Estimates for ideal, clean interfaces

Crystal & Functional & Remark & Work of separation [J/m²] \\
\hline
hexagonal PdTe (10-10)/orthorhombic InS (101) & ML-estimated r2SCAN+rVV10 & this method failed a lab check: work of separation & 0.4 \\
bcc Nb (110)/hexagonal Ti (0001) & ML-estimated r2SCAN+rVV10 & - & 4.41 \\
Fm-3m MnSe(100) on Pm-3m TlCl(100) & ML-estimated r2SCAN+rVV10 & - & 0.35 \\
cubic TiPtGe (110)/orthorhombic Sr3Sn2O7 (100) & ML-estimated r2SCAN+rVV10 & - & 1.56 \\
Fd-3m Fe3O4(100) on P63/mmc AuSn(10-10) & ML-estimated r2SCAN+rVV10 & - & 1.16 \\
tetragonal WSi2 (101)/hexagonal Ti2GaC (0001) & ML-estimated r2SCAN+rVV10 & - & 4.37 \\
cubic Ca (100)/cubic FeNi3 (100) & ML-estimated r2SCAN+rVV10 & - & 2.48 \\
double perovskite Ca3WO6 (10-1)/tetragonal BaTiO3 (110) & ML-estimated r2SCAN+rVV10 & - & 2.45 \\
CsCl-type TmTl (110)/rhombohedral CaCO3 (10-11) & ML-estimated r2SCAN+rVV10 & this method failed a lab check: work of separation & 1.11 \\
C15 ScNi2 (110)/tetragonal WSi2 (001) & ML-estimated r2SCAN+rVV10 & - & 4.47 \\
cubic HfRu (100)/tetragonal Zr3Te (110) & ML-estimated r2SCAN+rVV10 & - & 5.19 \\
Cr (110) bonded to rhombohedral perovskite-structured LaAlO3 (10−14) & ML-estimated r2SCAN+rVV10 & this method failed a lab check: a work of adhesion's change between two substrates & 1.93 \\
α-Ti3AlC2 (0001)/rhombohedral InF3 (0001) & ML-estimated r2SCAN+rVV10 & this method failed a lab check: work of separation & 5.25 \\
hexagonal Co (10-10)/B2 TiTc (100) & ML-estimated r2SCAN+rVV10 & - & 4.24 \\
C2/c Ta6S(001) on I4/mmm VNi3(101) & ML-estimated r2SCAN+rVV10 & - & 5.19 \\
antiperovskite Ti3InN (111)/α-BiNbO4 (010) & ML-estimated r2SCAN+rVV10 & this method failed a lab check: work of separation & 2.21 \\